Machine-learning estimates, not calculations

Compound	Space group	Case	Theory	Result
α-Al2O3	-	Nb on the Al site beside La replacing an Al atom	ML-predicted HSE06	charge-neutral pair binding energy 0.35 eV
HfZrO4	Pc	single O interstitial directly beside P occupying one O site, an ordered alloy	ML-estimated HSE06	binding energy with pair and constituents neutral 2.9 eV
silicon	-	nearest-neighbour configuration of Fe on the Si sublattice and the Cl_i defect	surrogate HSE06	stabilization energy of the pair in Fe_Si(0) + Cl_i(0) → Fe_Si–Cl_i(0) 0.88 eV
wurtzite GaN	P63mc	N at a site normally held by Ga in the first coordination shell of an extra N atom between lattice sites	surrogate HSE06	binding energy (attraction positive) for N_Ga(0) + N_i(0) → N_Ga–N_i(0) 3.38 eV
4H-SiC	-	extra Cr atom between lattice sites immediately neighbouring interstitial N	ML-estimated HSE06	binding energy (positive if they attract) (Fermi level at the conduction band's bottom) 1.47 eV
monoclinic HfO2	-	Mg in place of one Hf atom beside substitutional Li on the Hf sublattice	surrogate HSE06	binding energy with the Fermi level at mid-gap -1.08 eV
β-Si3N4	-	Na_Si substitution next to Zn on the Si site	ML-estimated HSE06	complex binding energy, Na_Si(-3) + Zn_Si(-2) → Na_Si–Zn_Si(-5) -2.43 eV
cubic In2O3	-	nearest-neighbour configuration of one Ni atom in an interstitial position and Be substituting for In	surrogate HSE06	binding energy (positive if they attract) (Be_In(-1) + Ni_i(+2) → Be_In–Ni_i(+1)) 1.93 eV
rutile SnO2	-	Ti on Sn's site next to Zn on Sn's site	ML-estimated HSE06	charge-conserving binding energy for Ti_Sn(+1) + Zn_Sn(+1) → Ti_Sn–Zn_Sn(+2) 0.43 eV
monoclinic ZrO2	P21/c	As on O's site next to Ge on Zr's site	ML-estimated HSE06	binding energy (positive if they attract) (Fermi level at mid-gap) 1.47 eV
beta-Ga2O3	C2/m	chlorine replacing an oxygen atom paired with substitutional tellurium on the oxygen sublattice	ML-predicted HSE06	binding energy of the complex formed via Cl_O(+1) + Te_O(0) → Cl_O–Te_O(+1) 0.15 eV
zinc-blende InP	-	complex of fluorine replacing a phosphorus atom and magnesium on the indium site	ML-predicted HSE06	binding energy (positive if they attract) (F_P(+2) + Mg_In(-1) → F_P–Mg_In(+1)) 1.19 eV
ZrSiO4	I41/amd	interstitial Co atom adjacent to Al at a site normally held by Si	estimated HSE06	binding energy (positive if they attract) (Al_Si(-1) + Co_i(+1) → Al_Si–Co_i(0)) 0.64 eV
w-AlN	-	Sn at a site normally held by Al with one Hf atom in place of a host Al atom as its nearest neighbour	ML-predicted HSE06	fixed-charge binding energy for Hf_Al(+1) + Sn_Al(-1) → Hf_Al–Sn_Al(0) 1.15 eV
C	Fd-3m	interstitial Co next to interstitial Mn	ML-estimated HSE06	neutral-state association energy 2.43 eV
rhombohedral LaAlO3	-	Al at a site normally held by La with the Ca-on-Al substitution as its nearest neighbour	estimated HSE06	binding energy in the neutral charge state 0.94 eV